Machine-learning estimates, not calculations

With ML-r2SCAN+rVV10, we obtain for the FeB-type ZrSi(210)/Rh(001) interface (remark: this method has passed no lab check, and failed one on pairs that react) a work of separation of 5.04 J/m².
Calculations on I41/amd WB(001) on F-43m BAs(100) with ML-r2SCAN+rVV10 (remark: this method failed a lab check: work of separation) yield a work of separation of 2.34 J/m².
Calculations on the ZnO(11-20)/NiPS3(001) interface with ML-r2SCAN+rVV10 yield a work of separation of 0.39 J/m².
Calculations on the Cu(100)/ScPtSb(110) interface with ML-r2SCAN+rVV10 (remark: this method failed a lab check: work of separation) yield a work of separation of 2.57 J/m².
With ML-r2SCAN+rVV10, we obtain for the Se(10-10)/SrMg2As2(0001) interface a work of separation of 0.56 J/m².
Calculations on the NbSb2(20-1)/Fe3Al(100) interface with ML-r2SCAN+rVV10 yield a work of separation of 2.56 J/m².
Calculations on the Li(110)/rhombohedral Al2O3(01-12) interface with ML-r2SCAN+rVV10 (remark: this method failed a lab check: work of separation) yield a work of separation of 1.24 J/m².
With ML-r2SCAN+rVV10, we obtain for the SmRh(110)/CdCl2(0001) interface (remark: this method failed a lab check: work of separation) a work of separation of 0.91 J/m².
With ML-r2SCAN+rVV10, we obtain for the VN(100)/LiNbO2(0001) interface (remark: this method failed a lab check: work of separation) a work of separation of 0.98 J/m².
With ML-r2SCAN+rVV10, we obtain for the ScSe(100)/BaHCl(101) interface (remark: this method failed a lab check: work of separation) a work of separation of 0.59 J/m².
Calculations on the PtCoO2(01-12)/GaP(110) interface with ML-r2SCAN+rVV10 (remark: this method failed a lab check: work of separation) yield a work of separation of 1.19 J/m².
With ML-r2SCAN+rVV10, we obtain for the HoHg(110)/Rb2Te(110) interface (remark: this method failed a lab check: work of separation) a work of separation of 0.66 J/m².
Calculations on Fd-3m HfMo2(100) on I41/a BaMoO4(112) with ML-r2SCAN+rVV10 (remark: this method failed a lab check: work of separation) yield a work of separation of 1.9 J/m².
With ML-r2SCAN+rVV10, we obtain for the LuMg(100)/ZrN(100) interface a work of separation of 2.32 J/m².
With ML-r2SCAN+rVV10, we obtain for the Sc5Si3(0001)/SrGa2Te4(010) interface (remark: this method failed a lab check: work of separation) a work of separation of 1.62 J/m².
Calculations on C2/m Lu2Si2O7(110) on P63/mmc TlInS2(0001) with ML-r2SCAN+rVV10 yield a work of separation of 0.28 J/m².
Calculations on the TiSi(001)/Dy(10-10) interface with ML-r2SCAN+rVV10 yield a work of separation of 2.76 J/m².
Calculations on the RbLuSe2(0001)/InAs(111)A interface with ML-r2SCAN+rVV10 yield a work of separation of 0.26 J/m².
With ML-r2SCAN+rVV10, we obtain for the PtSb(10-11)/LiRhO2(0001) interface (remark: this method failed a lab check: work of separation) a work of separation of 0.86 J/m².
With ML-r2SCAN+rVV10, we obtain for Ag(001) on VN(001) (rock salt structure) (remark: this method has passed no lab check, and failed one on pairs that react) a work of separation of 1.4 J/m².
Calculations on P-421c Pd4S(001) on R-3m Bi2Te2S(0001) with ML-r2SCAN+rVV10 (remark: this method failed a lab check: work of separation) yield a work of separation of 1.45 J/m².
Calculations on the Zr2Si(101)/ZnGeN2(010) interface with ML-r2SCAN+rVV10 (remark: this method failed a lab check: work of separation) yield a work of separation of 2.99 J/m².
Calculations on the OsSb2(010)/SnF4(001) interface with ML-r2SCAN+rVV10 yield a work of separation of 0.3 J/m².
Calculations on R-3m Ba3As2O8(01-12) on Fd-3m MgAl2O4(100) with ML-r2SCAN+rVV10 yield a work of separation of 1.22 J/m².